Approximate values from a learned model for known or invented materials (not simulated directly):

Calculations on Ag₃As₅Se₉S₄ (C2/m) with ML-GW (G0W0 from r2SCAN) yield an estimated band gap of 1.15 eV. With ML-hybrid DFT (HSE06), we obtain for YBe₃P₃ (R3m) an estimated band gap of 0.58 eV. With ML-G0W0 with spin-orbit coupling, we obtain for Sc₇In₂₄SbS₄₈ (R3) an estimated band gap of 1.53 eV. With ML-DD-r2SCANH with spin-orbit coupling, we obtain for TbBiCl₆ (C2) (remark: 4f levels left out) an estimated band gap of 6.01 eV. With ML-hybrid DFT (HSE06), we obtain for Sn₅Se₄S (I4/mmm) an estimated band gap of 0.00 eV. With ML-hybrid DFT (HSE06), we obtain for Zr₂O₃Te (Pca2₁) an estimated band gap of 1.59 eV. Calculations on Ba₂AgCuTe₂F₂ (P1̄) with ML-GW (G0W0 from r2SCAN) yield an estimated band gap of 2.41 eV. With an ML model of an optimally tuned hybrid with spin-orbit coupling, we obtain for Rb₃Li₂F₅ (I4/mmm) an estimated band gap of 11.01 eV. With ML-GW (G0W0 from HSE06), we obtain for LaZrNb₃O₁₁ (P1) an estimated band gap of 4.96 eV. With ML-hybrid DFT (HSE06), we obtain for Rb₂ThMoO₆ (Fm3̄m) an estimated band gap of 3.04 eV. With ML-hybrid DFT (HSE06), we obtain for Pb₂IBrF₂ (P4/nmm) an estimated band gap of 3.04 eV. Calculations on Ge2TeS2 (Cc) with ML-DD-r2SCANH with spin-orbit coupling yield an estimated band gap of 2.27 eV. With ML-HSEsol, we obtain for Rb₁₆Ag₇Na₈InBr₄₈ (R3) an estimated band gap of 1.01 eV. Calculations on Pb4Se5O (C2/m) with ML-hybrid DFT (HSE06) yield an estimated band gap of 0.00 eV. Calculations on NaLaTe₂ (R3̄m) with ML-hybrid DFT (HSE06) yield an estimated band gap of 2.05 eV. With ML-hybrid DFT (HSE06), we obtain for K₂CuAsBr₆ (P6₃/mmc) an estimated band gap of 1.80 eV. Calculations on Ac₆Zn₄O₁₃ (Cm) with ML-hybrid DFT (HSE06) yield an estimated band gap of 2.64 eV. With ML-hybrid DFT (HSE06), we obtain for Cs₉Al₃Cd₃Ge₃Te₃As₁₀ (P1̄) an estimated band gap of 1.73 eV. With ML-hybrid DFT (HSE06), we obtain for Na₃V₄B₁₀F₂ (R3̄m) an estimated band gap of 0.00 eV. Calculations on LaSc₂O₄F (P4/mmm) with ML-DD-r2SCANH with spin-orbit coupling yield an estimated band gap of 5.95 eV. With ML-hybrid DFT (HSE06), we obtain for CdMnSn2V3(PO4)6 (P1) an estimated band gap of 1.34 eV. Calculations on SrRaB₂O₅ (P2₁/c) with ML-hybrid DFT (HSE06) yield an estimated band gap of 5.80 eV. Calculations on C4O2N10 (P21/c) with ML-GW (G0W0 from r2SCAN) yield an estimated band gap of 5.62 eV. Calculations on CuMg₂GaTe₄ (I4̄2m) with ML-GW (G0W0 from r2SCAN) yield an estimated band gap of 1.88 eV. With ML-hybrid DFT (HSE06), we obtain for Tl₃BiPu₂S₆ (C2/m) an estimated band gap of 2.05 eV. With ML-hybrid DFT (HSE06), we obtain for SrRhO3 (Pnma) an estimated band gap of 0.05 eV. With ML-hybrid DFT (HSE06), we obtain for K2PdSe2 (Immm) an estimated band gap of 1.73 eV. Calculations on CaNi₂La₂ (I4₁/amd) with ML-hybrid DFT (HSE06) yield an estimated band gap of 0.00 eV. With ML-hybrid DFT (HSE06), we obtain for NaAlGe₇P₂ (P2₁/m) an estimated band gap of 0.79 eV. With ML-hybrid DFT (HSE06), we obtain for CsCl2F (R3m) an estimated band gap of 4.38 eV. Calculations on GeInCr₄S₈ (F4̄3m) with ML-hybrid DFT (HSE06) yield an estimated band gap of 0.00 eV. With ML-hybrid DFT (HSE06), we obtain for N14H14IF3O2 (P-1) an estimated band gap of 4.34 eV.